Estimated by a model fitted to DFT

corundum aluminum oxide (R-3c), Sb diffusing interstitially, q=+1 by ML-r2SCAN => migration barrier 2.19 eV
diamond-cubic carbon (Fd-3m), Mo diffusing interstitially, q=+1 by estimated r2SCAN => migration barrier 3.31 eV
bixbyite scandia (Ia-3), Ta diffusing interstitially, q=+2 by ML-estimated HSE06 => migration barrier 2.36 eV
diamond-cubic germanium (Fd-3m), Si diffusing interstitially, q=+2 by ML-estimated HSE06 => migration barrier 1.09 eV
zinc-blende ZnSe (F-43m), vacancy-mediated Si diffusion on the Se sublattice, q=+2 by ML-predicted HSE06 => migration barrier 1.65 eV
4H-silicon carbide (P63mc), Cu diffusing interstitially, q=+2 by surrogate HSE06 => migration barrier 1.37 eV
ZrO2 (P42/nmc), Sb migration by the interstitial mechanism, tetragonal, charge +5 by ML-HSE06 => migration barrier 2.98 eV
zinc-blende gallium(III) arsenide (F-43m), Pd diffusing interstitially, q=0 by ML-estimated r2SCAN => migration barrier 0.39 eV
wurtzite aluminum nitride (P63mc), Mo diffusing interstitially, q=+1 by surrogate r2SCAN => migration barrier 2.25 eV
bulk 2H-tungsten disulphide (P63/mmc), Pd diffusing interstitially, q=+1 by surrogate r2SCAN => migration barrier 0.81 eV
zinc-blende gallium(III) phosphide (F-43m), vacancy-mediated Hf diffusion on the Ga sublattice, q=-2 by surrogate r2SCAN => migration barrier 2.08 eV
rutile germania (P42/mnm), Mn diffusing interstitially, q=+3 by estimated r2SCAN => migration barrier 0.88 eV
ZnO (P63mc), Sn migration by the vacancy mechanism, wurtzite, on Zn's site, paired with a vacancy of Zn, charge -2 by ML-predicted HSE06 => migration barrier 1.4 eV
ZnS (F-43m), Co migration by the interstitial mechanism, zinc-blende, charge +2 by ML-predicted r2SCAN => migration barrier 0.48 eV
bcc molybdenum (Im-3m), vacancy-mediated As diffusion on the Mo sublattice by estimated r2SCAN => migration barrier 1.56 eV
rock-salt magnesia (Fm-3m), vacancy-mediated Se diffusion on the O sublattice, q=0 by ML-predicted r2SCAN => migration barrier 4.91 eV
TiO2 (P42/mnm), Mn migration by the vacancy mechanism, rutile, on Ti's site, paired with a vacancy of Ti, charge -1 by ML-estimated HSE06 => migration barrier 2.13 eV
polar orthorhombic hafnia (Pca21), N diffusing interstitially, q=-3 by ML-r2SCAN => migration barrier 1.32 eV
rutile stannic oxide (P42/mnm), vacancy-mediated As diffusion on the O sublattice, q=+1 by ML-r2SCAN => migration barrier 2.54 eV
garnet Y3Al5O12 (Ia-3d), As diffusing interstitially, q=-1 by ML-HSE06 => migration barrier 0.64 eV
bixbyite yttria (Ia-3), Ba diffusing interstitially, q=+2 by ML-HSE06 => migration barrier 1.78 eV
fluorite-type calcium fluoride (Fm-3m), vacancy-mediated Mo diffusion on the Ca sublattice, q=+2 by ML-estimated r2SCAN => migration barrier 3.08 eV
ZrN (Fm-3m), Ba migration by the vacancy mechanism, rock-salt, on N's site, paired with a vacancy of N by ML-estimated r2SCAN => migration barrier 3.98 eV
zinc-blende aluminum arsenide (F-43m), Au diffusing interstitially, q=+1 by ML-estimated HSE06 => migration barrier 0.4 eV